Calculated results with some random noise added

bulk 2H-MoS2, N occupying one S site directly beside Ta at a site normally held by Mo by approximate HSE06 -> transition level below conduction band (0/-1) 0.91 eV
diamond (C), Al_C-P_C complex by approximate HSE06 -> E_C − ε(0/-2) 0.18 eV
zinc-blende GaP, S_P-Te_P complex by approximate HSE06 (remark: the host may rearrange around S_P–Te_P(0)) -> CBM-referenced depth of ε(+2/0) 0.64 eV
HfZrO4 (Pc), La_Hf-Mg_Hf complex, an ordered alloy by approximate HSE06 (remark: the host may rearrange around La_Hf–Mg_Hf(+1)) -> energy of the +1/0 transition below the conduction band bottom 4.77 eV
ZB InP, N on P's site next to a vacancy of P by approximate HSE06 -> +1/-1 thermodynamic level below the CBM 0.28 eV